Estimated by a model fitted to DFT

ML-predicted HSE06 hybrid DFT predicts that Cl on Si's site next to interstitial K in 3C-SiC (F-43m) has a binding energy (positive if they attract) (Cl_Si(-1) + K_i(+1) → Cl_Si–K_i(0)) of 1.53 eV.
surrogate HSE06 hybrid DFT predicts that interstitial Cl next to interstitial Ni in diamond cubic Si (Fd-3m) has a binding energy (positive if they attract) (Cl_i(0) + Ni_i(0) → Cl_i–Ni_i(0)) of 0.32 eV.